Approximate values from a learned model for real and hypothetical materials (not first-principles results).

With ML-r2SCAN+rVV10 with HSE06 band edges, we obtain for BaSe(100) covered by Mo3B2(100) (remark: this method failed a lab check) a Schottky barrier to the conduction band of 0.4 eV.
With ML-HSE06, we obtain for a Ga-on-N antisite (Ga(N)) in InGa7C2N10 [P1] (remark: further charges may be stable) a (0/−) defect level above the top of the valence band of 2.2 eV.
With ML-r2SCAN+rVV10 with HSE06 band edges, we obtain for the SrH2(100)/Ca2PI(0001) heterojunction a VBO (SrH2 relative to Ca2PI) of -0.6 eV.
Calculations on a pair of Ge_O and O_Ge antisite defects in Ge(TeO3)2 [P2_1/c] (charge: 0) with ML-r²SCAN yield a formation energy of a close antisite pair of 8.2 eV.